| crystal | space group | functional | remark | result |
|---|---|---|---|---|
| NaZn3Si2Ge2 | R-3m | ML-r²SCAN | - | volume 20 A^3/atom |
| Ag5Te2Cl | I4/mcm | ML-r²SCAN+rVV10 | probably metallic, and in good metals electrons carry most of the heat | minimal lattice thermal conductivity (k_min) 0.36 W/m-K |